Approximate values from a learned model for materials that may not exist (not first-principles results)

formula & symmetry & functional & electron effective mass [m_e] \\
\hline
MoZrO$_4$ & #13 & ML-r²SCAN+U & 2.45 \\
GaAl2P3 & Imm2 & ML-HSE06 with spin-orbit coupling where it matters, over all directions & 0.35 \\
Na$_2$Ca$_3$Mg$_3$Ta$_2$O$_{12}$ & #36 & ML-r²SCAN & 1.21 \\
YInO$_3$ (yttrium indium oxide) & #185 & ML-r²SCAN+rVV10, without spin-orbit coupling, over all directions & 0.39 \\
Ni$_3$PtO$_2$(AlO$_3$)$_2$ & #12 & ML-r²SCAN+U & 3.0 \\
Ca$_2$NpPuO$_6$ & #14 & ML-r²SCAN & 8.2 \\
ZrTl$_2$PH$_2$S$_6$ & #1 & ML-r²SCAN & 1.43 \\
C$_{22}$H$_{24}$N$_4$Sb$_8$ & #2 & ML-r²SCAN+rVV10 & 1.40 \\
SrAg2Se2 & R-3m & ML-r²SCAN & 0.144 \\
LiCu3Ga4S8 & P-4 & ML-r²SCAN & 0.228 \\
C$_{14}$H$_{13}$NO$_3$Se & #12 & ML-r²SCAN+rVV10 & 5.1 \\
LiSrIBr$_2$ & #2 & ML-r²SCAN+rVV10 & 0.47 \\